These calculated values have been blurred a little, so none is exact

We ran approximate DFT-HSE06 on C<sub>O</sub> in monoclinic hafnium oxide in P2<sub>1</sub>/c and found that its transition level ε(+3/+4) measured from the VBM is 3.03 eV.